Rough figures, taken from calculations and perturbed at random.

For B for Ge in the film (site 24, with 7 Ti as neighbours) at a contact of amorphous Ti0.50(Si,Ge)0.50 on Si0.5Ge0.5, wide sample 6, approximate HSE06 with spin–orbit coupling gives the segregation energy with respect to a bulk site as about 0.57 eV.
Within the approximate r2SCAN+rVV10 with HSE06 band edges approximation, the Schottky barrier Φ$_p$ for LaZn(111) (Pm$\bar{3}$m) deposited on SiC$_2$N$_4$(111) (Pn$\bar{3}$m) (remark: this method failed a lab check: a barrier's change between two metals on one substrate) takes the value 3.22 eV.
Q: What is the approximate HSE06 complex binding energy for neutral pair from neutral constituents (energy cost of separating the pair) for a B-on-C substitution neighboring a B-on-Si substitution in 4H-SiC (P6$_3$mc)? A: 1.4 eV.
The approximate r2SCAN result for the minimum energy found with respect to the nearest pair for charge 0 and defect–defect distance 4.13 Å of C on O's site next to a vacancy of O in bixbyite In2O3 (Ia-3) is 1.14 eV.
Q: What is the approximate r2SCAN minimum energy found with respect to the nearest pair for charge -3 and defect–defect distance 4.27 Å for a Mg-on-Ti substitution neighboring a N-on-O substitution in anatase TiO$_2$ (I4$_1$/amd)? A: -0.22 eV.
The approximate HSE06 result for the complex binding energy for neutral pair from neutral constituents (energy cost of separating the pair) of C on S's site next to Nb on Mo's site in 2H-MoS2 (P63/mmc) is -0.04 eV.
Note on a Sc-on-Ti substitution neighboring the Sr vacancy in tetragonal SrTiO$_3$ (remark: sensitive to the host's soft mode; the perfect host can distort, which the reference lacks; the host may rearrange around Sc_Ti–v_Sr(0); the host may rearrange around v_Sr(0)): complex binding energy for neutral pair from neutral constituents (energy cost of separating the pair) with approximate HSE06 is about 0.5 eV.
The entry for Al- or Ga-site B at the AlN-on-GaN(0001) interface (incorporated dose: 2.85x10^14 at/cm2) records the approximate HSE06 energy at the Al site in bulk AlN relative to the main interface site as 0.09 eV.
Result for an Al-on-Si substitution neighboring a B-on-Si substitution in 3C-SiC, approximate r2SCAN level, minimum energy found with respect to the nearest pair for charge -2 and defect–defect distance 4.36 Å: about -0.09 eV.
Method: approximate r2SCAN+rVV10 with HSE06 band edges; property: valence band discontinuity ΔE$_v$ (positive if higher in the film); structure: I-42d ZnSnSb2(100) on I-42d CuAlTe2(110); value: 0.58 eV.
System: the YTaO$_4$(001) (P2/c)/CaTiO$_3$(010) (Pnma) interface; functional: approximate r2SCAN+rVV10 with HSE06 band edges; conduction band discontinuity ΔE$_c$ (positive if higher in the film): 1.78 eV.
For beryllium replacing germanium or silicon at the interface of Si$_{0.5}$Ge$_{0.5}$ grown on (001)-oriented germanium (incorporated dose: 1.55x10^14 at/cm2) (remark: the alloy is an ordered stand-in), the segregation energy from bulk Si$_{0.5}$Ge$_{0.5}$ at the approximate r2SCAN level of theory is -0.49 eV.
What does approximate r2SCAN give for the segregation energy from bulk Si$_{0.5}$Ge$_{0.5}$ of tin substituted for germanium or silicon at the interface of Si$_{0.5}$Ge$_{0.5}$ grown on Si(001) (incorporated dose: 1.69x10^14 at/cm2) (remark: the alloy is an ordered stand-in)? about -0.05 eV.
Q: What is the approximate HSE06 E(-/2-) - E$_{VBM}$ for an Al-on-Si substitution neighboring a Mg-on-Si substitution in β-Si$_3$N$_4$ (P6$_3$/m)? A: 0.96 eV.
